{"formula": "AlSiF3", "sg": "P-31m", "xc": "ML-optB86b-vdW", "estimated least direct gap [eV]": 1.57}
{"formula": "Tc4Ti2CCl14", "sg": "P-1, no. 2", "xc": "ML-r2SCAN meta-GGA", "hydrostatic bulk modulus [GPa]": 17}
{"formula": "AuIrScYCa2S6", "sg": "R-3m, no. 166", "xc": "ML-r2SCAN meta-GGA", "widest phonon gap [cm-1]": 14}
{"formula": "CuPd4Ba2Sb3", "sg": "P-4m2, no. 115", "xc": "ML-r2SCAN meta-GGA", "reflectance (dip in reflectance) [%]": 33.5}
{"formula": "Ti2Ca2O7", "sg": "Ima2, no. 46", "xc": "ML-r2SCAN and HSE06", "largest shear thickness coupling k2 [%]": 10.6}
{"formula": "Cu2Zn6Mo", "sg": "C2/m, no. 12", "xc": "ML-r2SCAN meta-GGA", "least unscreened plasma energy over polarisations [eV]": 3.63}
{"formula": "Ge3OsO8", "sg": "R3m, no. 160", "xc": "ML-r2SCAN meta-GGA", "largest atomic moment [μB]": 0.88}
{"formula": "AlBaGePS7", "sg": "Cc, no. 9", "xc": "ML-r2SCAN+rVV10", "minimum lattice thermal conductivity [W/(m K)]": 0.555}
{"formula": "MgCuKTe2", "sg": "P3m1, no. 156", "xc": "ML-r2SCAN+rVV10", "longitudinal sound speed [km/s]": 3.64}
{"formula": "CaS(100) [Fm-3m] grown on Ca2Si(100) [Pnma], fit 3", "xc": "ML-r2SCAN+rVV10", "shortest distance across [Å]": 2.80}
{"formula": "GaAgCa4", "sg": "P2_1/m, no. 11", "xc": "ML-r2SCAN meta-GGA", "absorption of a small sphere in water (700 to 1350 nm) [μm²/μm³]": 6.03}
{"formula": "V6Rb2GeB4O24", "sg": "P2_1, no. 4", "xc": "ML-r2SCAN meta-GGA", "electron polaron mass [m_e]": 14.0}
{"formula": "GaLaSr2S5", "sg": "P2_1/c, no. 14", "xc": "ML-r2SCAN+rVV10", "cohesive energy [eV/atom]": 5.00}
{"formula": "Cd3MgSe4", "sg": "P-43m, no. 215", "case": "Ni(Mg) center, in the growth that favours it most", "xc": "ML-r2SCAN with HSE06 band edges", "remark": "further charges may be stable", "formation energy with Fermi level at valence band top (charge +2) [eV]": 0.77}
{"formula": "AlMgBO4", "sg": "P2_1/m, no. 11", "xc": "ML-r2SCAN+U", "universal anisotropy index": 1.03}
{"formula": "Na2PbO3", "sg": "Pmmn", "xc": "ML-r2SCAN meta-GGA", "elastic constant (C44) [GPa]": 31.7}